These calculated values have been blurred a little, so none is exact.

For PtSn2 on diamond(111) (remark: this method failed its lab check), the n-type Schottky barrier at the approximate r2SCAN with HSE06 band edges level of theory is 4.44 eV.
In approximate r²SCAN, the migration barrier for 3D diffusion associated with O-vacancy-assisted migration of O-site F in scandium oxide (Sc$_{2}$O$_{3}$) (Ia$\bar{3}$, #206, bixbyite, q = +3) (remark: The guest and the vacancy have formal charges of one sign, so they may repel, and be kept together only by the definition) is 1.1 eV.
System: interstitial Au diffusion in yttrium oxyfluoride (YOF) (R$\bar{3}$m, #166, rhombohedral, q = -1) (remark: In r2SCAN a form with the displaced host atom further from the guest, or the host further rearranged, lies up to 0.4 eV below the lowest compact form); functional: approximate r²SCAN; upper bound on the 3D migration barrier: about 2.05 eV.
Property: n-type Schottky barrier; system: a copper/cadmium telluride (110) Schottky contact (remark: this method failed a lab check: a barrier's change between two contacts on one III–V crystal; this method failed a lab check: a barrier's change between two nitrides or other such compounds on Si or Ge); approximate r2SCAN with HSE06 band edges value: about 0.1 eV.
Approximate r2SCAN+rVV10 | monolayer h-BN on TaN(100) | unrelaxed W$_{sep}$ | about 0.99 J m-2
For reference, the approximate HSE ε(-1/-2) − E$_{v}$ for Be on Ga's site next to Fe on Ga's site in beta-Ga2O3 (C2/m) is 4.18 eV.
Applied to the Al$_\text{Zr}$–C$_\text{O}$ complex in HZO (HfZrO$_{4}$) (Pc, #7, atomically ordered alloy) (remark: the host may rearrange around Al_Zr–C_O(+5); Al_Zr–C_O(+5) may not be converged), approximate HSE gives the metastable E$_{c}$ − ε(+5/+4) as about 2.8 eV.
Method: approximate r2SCAN with HSE06 band edges; property: p-type Schottky barrier; structure: an iridium/zinc telluride (110) Schottky contact (remark: this method failed a lab check: a barrier's change between two contacts on one III–V crystal; this method failed a lab check: a barrier's change between two nitrides or other such compounds on Si or Ge); value: 0.61 eV.
Property: migration energy in the (0 0 1) plane; system: interstitial Fe diffusion in silicon carbide (SiC) (P6$_{3}$mc, #186, 4H, q = +2) (remark: At the highest saddle the closed shell isn't the lowest electronic state; If the spin changes on the way, to 4 unpaired electrons, the barrier in r2SCAN could be as low as 2.48 eV; If the spin changes on the way, to 4 unpaired electrons, the barrier in HSE06 could be as low as 2.27 eV; If the spin changes on the way, to 2 unpaired electrons, the barrier in r2SCAN in the smaller cell could be as low as 2.63 eV); approximate HSE value: about 2.96 eV.
For the work per unit area to separate the interface into two free surfaces for Fd-3m MgAl2O4(110) on Fddd Ag2SeO4(011), the approximate r2SCAN+rVV10 value is about 1.31 J m-2.
The value we adopt for the approximate r²SCAN impurity segregation energy (interface minus bulk AlAs) of the AlAs/GaAs(001) heterostructure with an interfacial As atom replaced by C (1.56×10¹⁴ cm⁻²) is -0.15 eV.
System: the S$_\text{O}$–S$_\text{O}$ complex in alpha-quartz silica; functional: approximate r²SCAN; ε(+1/0) − E$_{v}$: 1.99 eV.
Here the VBO (first layer − the second layer) for the interface of InAsSb (Sb fraction 0.8125) with indium antimonide grown on InAs$_{0.1875}$Sb$_{0.8125}$(001) (remark: a layer has next to no gap) is given by approximate HSE06 + spin-orbit coupling as 0.07 eV.
For the energy for As-site substitution in the seventh In$_{0.5}$Ga$_{0.5}$As atomic plane with respect to the main interfacial site of C in place of As at the interface of In0.5Al0.5As on In0.5Ga0.5As(001) (1.44×10¹⁴ per cm²), approximate r²SCAN yields about 0.2 eV.
